Machine-learning estimates, not calculations

formula  method  remark  ideal work of separation [J/m²]
rhombohedral Ni$_{3}$S$_{2}$ (01$\bar{1}$2)/tetragonal Zr$_{5}$Te$_{4}$ (100) interface  ML-estimated r2SCAN+rVV10  -  1.92
orthorhombic PdSi (101)/monoclinic TaAs$_{2}$ (20$\bar{1}$) interface  ML-estimated r2SCAN+rVV10  -  1.81
I4/mmm Ba2SnO4(001) on Fm-3m K2Te(111)  ML-estimated r2SCAN+rVV10  -  0.3
hexagonal NbN (10$\bar{1}$2)/orthorhombic ScGe (111) interface  ML-estimated r2SCAN+rVV10  -  2.93
cubic TiN (100)/cubic Pd$_{13}$Te$_{3}$ (100) interface  ML-estimated r2SCAN+rVV10  -  2.1
trigonal BaZnO$_{2}$ (10$\bar{1}$2)/P-AuBr (001) interface  ML-estimated r2SCAN+rVV10  -  0.38
Cr (110) bonded to B-terminated TaB$_{2}$ (0001) (aluminium diboride structure)  ML-estimated r2SCAN+rVV10  this method has passed no lab check, and failed one on pairs that react  4.65
P63/mmc Na3P(10-10) on I-42d CuBS2(103)  ML-estimated r2SCAN+rVV10  -  1.02
fluorite-type NiSi$_{2}$ (111)/antiperovskite Ti$_{3}$InN (111) interface  ML-estimated r2SCAN+rVV10  -  3.14
cubic ZnGa$_{2}$O$_{4}$ (100)/tetragonal SrS$_{2}$ (112) interface  ML-estimated r2SCAN+rVV10  -  1.55
orthorhombic CsCuO (110)/rhombohedral CaPdF$_{6}$ (11$\bar{2}$0) interface  ML-estimated r2SCAN+rVV10  -  1.19
Fm-3m YB12(110) on P63mc CdS(11-20)  ML-estimated r2SCAN+rVV10  this method failed a lab check: work of separation  1.33
D03 LaMg$_{3}$ (111)/tetragonal MnIr (101) interface  ML-estimated r2SCAN+rVV10  -  2.95
La(001) on MoB(110) (α-MoB structure)  ML-estimated r2SCAN+rVV10  this method has passed no lab check, and failed one on pairs that react  2.78
C49 ZrSi$_{2}$ (021)/hexagonal NbAu$_{2}$ (10$\bar{1}$0) interface  ML-estimated r2SCAN+rVV10  -  3.62
tetragonal TiAl (001)/TiSi$_{2}$ (010) [Cmcm] interface  ML-estimated r2SCAN+rVV10  -  4.89
hexagonal Si$_{3}$N$_{4}$ (0001)/rhombohedral Sb$_{2}$Te$_{3}$ (0001) interface  ML-estimated r2SCAN+rVV10  -  0.97
Pu2C3-type Y$_{2}$C$_{3}$ (100)/rhombohedral LiPb (10$\bar{1}$1) interface  ML-estimated r2SCAN+rVV10  -  1.6
orthorhombic ZrPtGe (100)/fcc Pt (100) interface  ML-estimated r2SCAN+rVV10  -  5.43
Pmmn Cu3Sn(100) on P63/mmc NbSe2(0001)  ML-estimated r2SCAN+rVV10  -  0.93
I4/mmm MoSi2(110) on P6/mmm YCu5(0001)  ML-estimated r2SCAN+rVV10  -  3.55
tetragonal Ta$_{2}$Si (112)/cubic GeTe (111) interface  ML-estimated r2SCAN+rVV10  this method failed a lab check: work of separation  2.54
cubic Ti$_{2}$C (111)/α-GaGeTe (0001) interface  ML-estimated r2SCAN+rVV10  this method failed a lab check: work of separation  2.09
P63/mmc ZrNi3(0001) on I-42m Cu2CdSiTe4(001)  ML-estimated r2SCAN+rVV10  this method failed a lab check: work of separation  1.73